Rough figures, taken from calculations and perturbed at random.

With approximate r2SCAN+rVV10, the ideal work of separation (W_sep) for Fd-3m Ge(100) on R-3m Sr3V2O8(0001) is about 0.14 J/m².
The approximate r2SCAN+rVV10 ideal work of separation (W_sep) for Cmcm Fe3Al2Si4(010) on P-3m1 Ho2O2Se(0001) (remark: this method failed a lab check: work of separation) is 2.0 J/m².
We consider β′-NbRu(101) with a cubic MgAg(100) overlayer, for which the approximate r2SCAN+rVV10 ideal work of separation (W_sep) is about 2.89 J/m².
For the ideal work of separation (W_sep) for orthorhombic AlO₂H(100) with a tetragonal ZnF₂(110) overlayer, the approximate r2SCAN+rVV10 value is about 1.03 J/m².
The approximate r2SCAN+rVV10 number for the ideal work of separation (W_sep) of R-3 In6WO12(0001) on Fm-3m K2Te(111) is about 0.14 J/m².
We consider Imm2 Cu2SnTe3(010) on Pnma GdAlO3(001) (remark: this method failed a lab check: work of separation), for which the approximate r2SCAN+rVV10 ideal work of separation (W_sep) is about 0.03 J/m².
Density functional theory with approximate r2SCAN+rVV10 puts the ideal work of separation (W_sep) for rhombohedral MgAl₂Se₄(0001) with a trigonal NiTe₂(0001) overlayer (remark: this method failed a lab check: work of separation) at about 0.1 J/m².
Estimated ideal work of separation (W_sep) for tetragonal MnF₂(100) with a hexagonal MgB₂(0001) overlayer (remark: this method failed a lab check: work of separation) (approximate r2SCAN+rVV10): 1.41 J/m².
The approximate r2SCAN+rVV10 prediction for the separation work of B-terminated ReB₂(0001) (rhenium diboride structure) with a Sn(100) overlayer is 1.07 J/m².
Applied to Cmcm Hf3AlN(001) on P63/mmc Ti3Al(0001), approximate r2SCAN+rVV10 gives the ideal work of separation (W_sep) as about 3.45 J/m².
In the approximate r2SCAN+rVV10 description of cubic MgSe₂(100) with an ε-GaSe(0001) overlayer, the ideal work of separation (W_sep) is about 0.3 J/m².
The separation work that approximate r2SCAN+rVV10 assigns to K-terminated KMgF₃(001) (cubic perovskite structure) with an Al(111) overlayer (remark: the interface didn't stay intact; this method failed a lab check: a work of adhesion's change between two substrates) is 0.1 J/m².
For the separation work for MoN(101̄0) (δ-MoN structure) with a Tl(0001) overlayer, the approximate r2SCAN+rVV10 value is about 1.40 J/m².
As for P6/mmm YCu5(10-10) on R-3c CaCO3(10-14) (remark: this method failed a lab check: work of separation), the ideal work of separation (W_sep) with approximate r2SCAN+rVV10 comes out at 1.5 J/m².
Modelling C-terminated Ti₃AlC(001) (antiperovskite structure) with a Ti(0001) overlayer with approximate r2SCAN+rVV10, one finds that the separation work is 4.23 J/m².
If you need the separation work for ZrSiO₄(101) (zircon structure) with an Au(001) overlayer (remark: this method failed a lab check: a work of adhesion's change between two substrates), approximate r2SCAN+rVV10 gives 0.60 J/m².
